Rough figures, taken from calculations and perturbed at random.

When interstitial sodium at the interface of silicon grown on (001)-oriented Si0.75Ge0.25 (1.66×10¹⁴ per cm²) (remark: the alloy is an ordered stand-in) is treated with approximate DFT-HSE06, the E_seg (relative to bulk Si0.75Ge0.25) is 0.0 eV.
In the approximate HSE06 + spin-orbit coupling description of the InGaP (31.25% In)/Ge heterojunction, pseudomorphic on In0.3125Ga0.6875P(110), the valence band offset Ev(In0.3125Ga0.6875P) − Ev(Ge) is -1.11 eV.
The value we adopt for the approximate HSE06 + spin-orbit coupling valence band offset Ev(Al0.9375Ga0.0625P) − Ev(In0.25Ga0.75As) of the AlGaP (93.75% Al)/InGaAs (25% In) heterojunction, pseudomorphic on GaAs(110) is about -0.92 eV.
The approximate DFT-HSE06 functional places the (1-/2-) defect level below the bottom of the conduction band for an O vacancy neighboring F replacing O in hexagonal La2O3 (P-3m1, No. 164) at about 0.3 eV.
With exchange and correlation described by approximate DFT-HSE06, the valence band offset Ev(GaAs) − Ev(Ge) for the interface of GaAs on Ge(001) is -0.95 eV.
Q: What is the approximate r2SCAN with HSE06 band edges hole barrier height for FeIr deposited on amorphous HfO2 (remark: a learned potential made the glass; doubtful)? A: about 3.17 eV.
For the AlGaN (31.25% Al)/AlGaN (93.75% Al) heterojunction, pseudomorphic on GaN(0001) (remark: this method failed a lab check: barrier for holes), we find the approximate HSE06 + spin-orbit coupling valence band offset Ev(Al0.3125Ga0.6875N) − Ev(Al0.9375Ga0.0625N) to be 0.30 eV.
Evaluating the migration barrier within the (0 0 1) plane for W migration by the interstitial mechanism in GaN (P63mc, wurtzite, charge +2, unpaired electrons: 2) with approximate DFT-HSE06 gives about 0.72 eV.
If you need the metastable (1+/0) defect level above the top of the valence band for Si on Hf's site next to Ta on Hf's site in HfO2 (Pca21), approximate DFT-HSE06 gives about 4.87 eV.
Checked the approximate r2SCAN with HSE06 band edges hole barrier height for Cu3Ga deposited on amorphous HfO2 (remark: a learned potential made the glass; doubtful) and got 4.10 eV.
For an interstitial H atom neighboring Ta replacing Hf in HfZrO4 (Pc, No. 7, an ordered alloy), the approximate DFT-HSE06 (1-/2-) defect level above the top of the valence band is 4.7 eV.
Going by approximate DFT-HSE06, the binding energy of the complex for Ge_{C}^{0} + H_{i}^{1-} → (Ge_{C}-H_{i})^{1-} (energy released on pairing) for an interstitial H atom neighboring Ge on a lattice site in C (Fd-3m, No. 227) should be about -0.95 eV.
Result for the C-decorated Σ11(113) boundary in Mo (interstitial position 2), approximate r2SCAN (VASP, on a learned potential's structure, coarse mesh) level, E_seg per defect: -1.90 eV.
Our approximate PBE0 estimate of the (4+/1+) defect level above the top of the valence band for an interstitial H atom neighboring C replacing N in w-AlN (remark: C_N–H_i(+4) may not be converged) is about 0.71 eV.
If you need the migration barrier along [0 0 1] for Zr migration by the interstitial mechanism in GeO2 (P3121, α-quartz, charge +2) (remark: At the highest saddle the closed shell isn't the lowest electronic state), approximate DFT-HSE06 gives 2.64 eV.
What does approximate DFT-r2SCAN give for the vacancy–solute binding energy (positive values indicate attraction) of migration of the Re_{Ta}–V_{Ta} pair in bcc Ta? 0.1 eV.
